Within ML-r²SCAN+rVV10, BaLa₂SiS₃P₂ in P4/mbm is found to have a predicted band gap of 1.03 eV.